Estimates for ideal, clean interfaces

formula  method  remark  ideal work of separation [J/m2]
Cmcm La3TaO7(100) on I-4 Cu2ZnSnS4(001)  ML-r2SCAN+rVV10  -  1.8
P4/mmm CoPt(001)/I-42d CuGaSe2(110) junction  ML-r2SCAN+rVV10  this method failed a lab check: work of separation  2.4
I4/mmm TiAl3(101)/P63/mmc BaAgP(0001) junction  ML-r2SCAN+rVV10  this method failed a lab check: work of separation  0.9
P63/mmc TiSe(10-10)/Pm-3m Ca3BiN(110) junction  ML-r2SCAN+rVV10  this method failed a lab check: work of separation  0.7
I4/mcm Nb5Ge3(110) on P63/mmc TaS2(0001)  ML-r2SCAN+rVV10  -  2.1
P4/mmm CuAu(001)/Fm-3m ThO2(111) junction  ML-r2SCAN+rVV10  this method failed a lab check: work of separation  1.3
R-3m Ba2NF(0001)/P-3m1 Ge2As2Te5(0001) junction  ML-r2SCAN+rVV10  -  0.6
I4/mmm MoSi2(001)/C2/m In2Si2O7(010) junction  ML-r2SCAN+rVV10  this method failed a lab check: work of separation  2.5
P-6m2 MoP(10-11) on P42/mnm TaO2(110)  ML-r2SCAN+rVV10  -  1.8
Fm-3m TiN(100) on Pnma Ir3Si4(100)  ML-r2SCAN+rVV10  -  2.1
Imma BaAg2(011)/Cmmm Ta5B6(010) junction  ML-r2SCAN+rVV10  -  2.2
P63/m Nb3Se4(10-10)/Pm-3m LaMg(110) junction  ML-r2SCAN+rVV10  -  1.7
Pn-3m Cu2O(111)/R-3m Ba3Nb2O8(0001) junction  ML-r2SCAN+rVV10  -  0.6
Fm-3m Rh(110)/Pnma GdScO3(001) junction  ML-r2SCAN+rVV10  this method failed a lab check: work of separation  2.2
Im-3m Mo(110)/Fd-3m Fe3O4(100) junction  ML-r2SCAN+rVV10  -  3.3
Pm-3m MgPd(111)/P63/mmc Zr3Al3C5(0001) junction  ML-r2SCAN+rVV10  -  2.8
Pb(111)/MoN-ended MoN(11−20) (δ-MoN structure) stack  ML-r2SCAN+rVV10  this method has passed no lab check, and failed one on pairs that react  1.7
Fm-3m Ir(100) on F-43m NbFeSb(110)  ML-r2SCAN+rVV10  this method failed a lab check: work of separation  4.7
F-43m TiCoSb(110)/Fm-3m CaSe(100) junction  ML-r2SCAN+rVV10  -  0.9
Fm-3m Rh2P(110)/Fm-3m MnS(100) junction  ML-r2SCAN+rVV10  this method failed a lab check: work of separation  1.3
Pm-3m NdCd(110)/Pm-3m Ti3AlC(100) junction  ML-r2SCAN+rVV10  -  2.3
P213 RuSi(100)/P4/nmm LaOF(001) junction  ML-r2SCAN+rVV10  -  1
Pnma CaZrO3(001) on P21/m TiS3(10-1)  ML-r2SCAN+rVV10  -  0.8
Fm-3m LaMg3(111) on P42/mnm TiO2(100)  ML-r2SCAN+rVV10  this method failed a lab check: work of separation  2